Q: What does ML-r2SCAN+rVV10 give for C6H12CuN6O10 [P-1]?
A: The cell volume per atom is 8.96 Å³/atom.

Task: estimate the ML-DFT (r2SCAN) result for LaPdAl3Ge (lanthanum palladium aluminum germanide) [I4mm].
Answer: Drude plasma energy (maximum over directions) 4.12 eV

Task: estimate the ML-DFT (r2SCAN) result for Nb8Ti [I4/mmm].
Answer: interband part of Im ε(ω) at a photon energy of 3 eV 18.4

Task: estimate the ML-r2SCAN+rVV10 result for FeVO4 (iron vanadium oxide) [Imma].
Answer: width of the largest phonon bandgap 36 cm-1